Approximate values: calculated results with some random noise added.

With the approximate r2SCAN functional, the free energy of segregation to grain boundaries for Ta solute in Ru at 850 K works out to about -0.10 eV.
The table lists the approximate HSE06 metastable transition level below conduction band (+1/0) for an O_N center in Si2N2O (Cmc21) as about 2.16 eV.
Approximate HSE06 energy relative to the main interface site (in place of Si, in the interior of Si) for Bi in place of Ge or Si at the interface of Si0.75Ge0.25 on Si(001) (1.69×10¹⁴ per cm²) (remark: the alloy is an ordered stand-in): 0.03 eV.
With exchange and correlation described by approximate HSE06, the partition energy (inside Si0.75Ge0.25 less inside Si) for Mg in place of Ge or Si at the interface of Si0.75Ge0.25 on Si(001) (1.69×10¹⁴ per cm²) (remark: the alloy is an ordered stand-in) is -0.4 eV.
The approximate r2SCAN+rVV10 with HSE06 band edges data give the conduction offset (film less substrate) for a Pm-3m KZnF3(100)/I-43m Ca4Al6O13(100) junction as about 1.12 eV.
Method: approximate r2SCAN; property: transition level above valence band (-1/-2); structure: Cl on C's site next to interstitial F in 4H-SiC (P63mc) (remark: at or just beyond a band edge in HSE06); value: 3.1 eV.
At the approximate r2SCAN level, the solute-vacancy binding energy (positive if they attract) for Ga migration by the vacancy mechanism in W (Im-3m, bcc, on W's site, paired with a vacancy of W) is about 0.5 eV.
This section concerns a vertical MoTeS/MoS2 heterostructure of monolayers, whose electron barrier from the lower sheet into the upper in approximate r2SCAN+rVV10 with HSE06 band edges is about -0.45 eV.
This section concerns the Zr_Ga–V_Ga center in monoclinic Ga2O3 (remark: Zr_Ga–v_Ga can rearrange into a lower defect; v_Ga can rearrange into a lower defect), whose binding energy (positive if they attract) (Zr_Ga(+1) + v_Ga(-3) → Zr_Ga–v_Ga(-2)) in approximate r2SCAN is about 1.85 eV.
We report the approximate HSE06 energy relative to the main interface site (in place of P, in the interior of In0.5Ga0.5P) for As substituting for P at the In0.5Al0.5P/In0.5Ga0.5P(001) heterointerface (sheet concentration of 1.55×10¹⁴ atoms/cm²) as 0.0 eV.
Property: migration barrier (in all three dimensions); system: interstitial Co (Co_i) diffusion in Sc2O3 (Ia-3, bixbyite, charge state +3) (remark: r2SCAN's barrier changed by -0.30 eV from the smaller supercell to the larger, so it may not be converged in the cell's size; At the highest saddle the closed shell isn't the lowest electronic state; If the spin changes on the way, to 2 unpaired electrons, the barrier in r2SCAN in the smaller cell could be as low as 2.16 eV; If the spin changes on the way, to 4 unpaired electrons, the barrier in r2SCAN could be as low as 2.07 eV; If the spin changes on the way, to 4 unpaired electrons, the barrier in HSE06 could be as low as 1.94 eV); approximate r2SCAN value: about 3.35 eV.
In the approximate r2SCAN+rVV10 with HSE06 band edges description of a vertical LaOBr/BiTeI heterostructure of monolayers (remark: this method failed a lab check: barrier for holes), the hole barrier from the lower sheet into the upper is about 1.65 eV.
Density functional theory with approximate HSE06 + SOC puts the electron barrier from the first layer into the second for AlSb/InAs on Al0.875Ga0.125Sb(001) at about -1.32 eV.
The predicted lowest energy found relative to the nearest pair (charge +1, 4.98 Å apart) for the C_O–Mo_In center in bixbyite In2O3 (Ia-3) (remark: a level of C_O–Mo_In may be missing), using approximate r2SCAN, is about 2.4 eV.
If you need the valence offset (film less substrate) for a P63mc AlN(10-10)/P-3c1 Mg4Ta2O9(0001) junction, approximate r2SCAN+rVV10 with HSE06 band edges gives about 1.9 eV.
For interstitial Ag (Ag_i) diffusion in GeO2 (P3121, α-quartz, charge state +1), approximate HSE06 gives the migration barrier (along [0 0 1]) as about 0.4 eV.
